Machine-learning estimates, not calculations

{"formula": "α-Al₂O₃", "case": "Al-site La complexed with Al-site Sr", "xc": "estimated hybrid DFT (HSE06)", "remark": "shallow levels aren't counted", "(+2/+1) thermodynamic transition level above the valence band edge [eV]": 0.44}